Compound	Space group	Functional	Result
lithium magnesium arsenide LiMgAs	P4/nmm, No. 129	ML-r2SCAN	electronic permittivity 7.37
HoSbTe3	R3m, No. 160	ML-r2SCAN	electronic permittivity by r2SCAN 16.2
CuGaO(AsO4)	I-4m2, No. 119	ML-r2SCAN and HSE06	electronic permittivity 3.36
Sb2O5	C2, No. 5	ML-r2SCAN	electronic permittivity by r2SCAN 4.35